Calculated results with some random noise added

| Formula | Case | Theory | Remark | Binding energy (positive if they attract) (between neutral defects) [eV] |
|---|---|---|---|---|
| ferroelectric orthorhombic HfO2 | single Mg atom replacing Hf as a nearest neighbour of Ti on the Hf sublattice | approximate HSE06 | the host may rearrange around Mg_Hf–Ti_Hf(0); the host may rearrange around Mg_Hf(0) | 0.41 |